Neural-network predictions (not calculations):

## Cs3Ba2PaO6 in #12
ML-r²SCAN+U results
estimated band gap: 3.08 eV